Formula; Space group; Theory; Result
FeWTe2; Immm; ML-r2SCAN+rVV10; unscreened plasma frequency 1.69 eV
Cu2 Ir1 Ni4 Pd2 Zr8; P4/mbm, tetragonal; ML-r2SCAN meta-GGA; unscreened plasma frequency 2.99 eV
Cr2 In7 La3; R-3m, rhombohedral; ML-r2SCAN meta-GGA; unscreened plasma frequency 2.43 eV
As7 Ge1 Hf4 Sr2; P-3m1, trigonal; ML-r2SCAN meta-GGA; unscreened plasma frequency ωp from the r²SCAN functional 2.77 eV
Mg2V2Rh3; Fm-3m; ML-r2SCAN meta-GGA; unscreened plasma frequency 2.41 eV
Ca9 Ga12 La3 Rh4; C2/m, monoclinic; ML-r2SCAN meta-GGA; unscreened plasma frequency 2.27 eV
Ti2Sc6O; I4/mmm; ML-r2SCAN meta-GGA; unscreened plasma frequency 1.77 eV
Au1 Ga3 Zn3; C2/m, monoclinic; ML-r2SCAN meta-GGA; unscreened plasma frequency 6.59 eV
Pd1 Rh1 Si2 Sr1; F222, orthorhombic; ML-r2SCAN meta-GGA; unscreened plasma frequency 3.92 eV
In3 La2 Pd4 Rh7 Zr1; R-3m, rhombohedral; ML-r2SCAN meta-GGA; unscreened plasma frequency 2.89 eV
Cr1 Rh2 Te4; C2/m, monoclinic; ML-r2SCAN meta-GGA; unscreened plasma frequency 2.09 eV
Pd2 Te1; Pnma, orthorhombic; ML-r2SCAN, from the Fermi surface; average plasma frequency 3.78 eV
Co1 Rh2 Zn1; Fm-3m, cubic; ML-r2SCAN meta-GGA; unscreened plasma frequency 5.51 eV
F1 Pb3 Sr5; I4/mcm, tetragonal; ML-r2SCAN meta-GGA; unscreened plasma frequency 1.46 eV
Al4 Au2 Sr3; C2/m, monoclinic; ML-r2SCAN meta-GGA; unscreened plasma frequency 3.50 eV
Bi2 Ge1 Ti5; Pbam, orthorhombic; ML-r2SCAN+rVV10; unscreened plasma frequency 1.94 eV
As21 Fe1 La9 Ni3 Rh6; P4mm, tetragonal; ML-r2SCAN meta-GGA; unscreened plasma frequency 2.82 eV
Ag4 In1 Y5; P4/mmm, tetragonal; ML-r2SCAN meta-GGA; unscreened plasma frequency 3.96 eV
Au3 Mn1; P4/mmm, tetragonal; ML-r2SCAN meta-GGA; unscreened plasma frequency 6.00 eV
Ca2 Cu1 Si3; Fmmm, orthorhombic; ML-r2SCAN meta-GGA; unscreened plasma frequency 1.95 eV
Ag1 Pt4 Y1; F-43m, cubic; ML-r2SCAN meta-GGA; unscreened plasma frequency ωp from the r²SCAN functional 4.81 eV
Ca2 Ir6 Sc3 Y4; Pnma, orthorhombic; ML-r2SCAN meta-GGA; unscreened plasma frequency 2.04 eV
Cu4 Ge1 Pb3; I4/mmm, tetragonal; ML-r2SCAN meta-GGA; unscreened plasma frequency 6.54 eV
LiCu7AgSn3; Pmm2; ML-r2SCAN meta-GGA; unscreened plasma frequency 5.86 eV